Q: What does ML-r2SCAN+U give for the (001) MgScMn3CO8 surface [#1] (from the bulk band edges)?
A: The IP is 5.1 eV.

Task: estimate the ML-HSE06 hybrid DFT result for the (101) CsAcMo2O8 surface [#4] (from the bulk band edges).
Answer: IP 8.0 eV

Q: What does ML-HSE06 hybrid DFT give for the (130) Ba2ZnSb2 surface [#72] (from the bulk band edges)?
A: The IP is 3.0 eV.

Q: What does ML-HSE06 hybrid DFT give for the (101) Na2CuCoF6 surface [#14] (from the bulk band edges)?
A: The IP is 6.7 eV.

Q: What does ML-r2SCAN meta-GGA give for the (110) Se4O7 surface [#4] (from the bulk band edges)?
A: The IP is 6.8 eV.

Q: What does ML-r2SCAN meta-GGA give for the (001) surface of Cs4Rb2Li9Ga3O12 [P-1] (from the bulk band edges)?
A: The IP is 2.4 eV.

Task: estimate the ML-r2SCAN meta-GGA result for the (010) Bi4Ta2O11 surface [#2] (from the bulk band edges).
Answer: IP 5.5 eV

Task: estimate the ML-r2SCAN+rVV10 result for the (102) CuMg2InSe4 surface [#82] (from the bulk band edges).
Answer: IP 5.5 eV

Q: What does ML-HSE06 hybrid DFT give for the (010) surface of La2MgTiO6 [P21/c] (from the bulk band edges)?
A: The IP is 7.2 eV.

Task: estimate the ML-HSE06 hybrid DFT result for the (10-1) facet of gadolinium digermanate (Gd2Ge2O7) [#1] (from the bulk band edges).
Answer: IP 8.0 eV

Q: What does ML-r2SCAN+U give for the (100) Sr2Bi2ZnTi3O12 surface [#7] (from the bulk band edges)?
A: The IP is 6.3 eV.

Q: What does ML-HSE06 hybrid DFT give for the (120) Mg2AlCu2As2P surface [#38] (from the bulk band edges)?
A: The IP is 4.5 eV.